Estimates for ideal, clean interfaces

## monoclinic YNbO4(010) covered by orthorhombic MgTi2O5(001)
surrogate r²SCAN+rVV10 results
work of interfacial separation: 1.19 J m⁻²

## tetragonal GeO2(100) covered by orthorhombic V3B4(001)
surrogate r²SCAN+rVV10 results
remark: this method failed a lab check: work of separation
work of interfacial separation: 3.55 J m⁻²

## orthorhombic Ir3Si4(100) covered by cubic TiN(100)
surrogate r²SCAN+rVV10 results
work of interfacial separation: 2.09 J m⁻²

## cubic SrTl(110) covered by hexagonal Hf5Ge3(10-10)
surrogate r²SCAN+rVV10 results
work of interfacial separation: 2.2 J m⁻²